Machine-learning estimates, not calculations

tin (101) [I41/amd] with a ThRh3 (111) [Pm-3m] overlayer; ML-predicted r²SCAN+rVV10; interfacial work of separation 3.1 J m⁻²
nickel antimonide (10-10) [P63/mmc] with a Ti5Te4 (100) [I4/m] overlayer; ML-predicted r²SCAN+rVV10; interfacial work of separation 1 J m⁻²
barium oxide (100) [Fm-3m] with a VIr3 (110) [Pm-3m] overlayer; ML-predicted r²SCAN+rVV10 (remark: this method failed a lab check: work of separation); interfacial work of separation 1.5 J m⁻²
Fm-3m LaBi(100) on P63/mmc V2AlC(0001); ML-predicted r²SCAN+rVV10; interfacial work of separation 2.3 J m⁻²
strontium molybdate (101) [I41/a] with an aluminum (110) [Fm-3m] overlayer; ML-predicted r²SCAN+rVV10 (remark: this method failed a lab check: work of separation); interfacial work of separation 0.6 J m⁻²
RbYS2 (0001) [R-3m] with a scandium monotelluride (10-13) [P63/mmc] overlayer; ML-predicted r²SCAN+rVV10 (remark: this method failed a lab check: work of separation); interfacial work of separation 0.2 J m⁻²
copper diselenide (001) [Pnnm] with a ditungsten carbide (010) [Pbcn] overlayer; ML-predicted r²SCAN+rVV10; interfacial work of separation 3.1 J m⁻²
Cu15Si4 (100) [I-43d] with a LaZn5 (11-21) [P6/mmm] overlayer; ML-predicted r²SCAN+rVV10; interfacial work of separation 2.8 J m⁻²